Surrogate-model predictions

ML-predicted r2SCAN+rVV10 predicts that Cmcm VB(010) on Fm-3m YH2(111) has a work of separation per unit area of 2.7 J m⁻².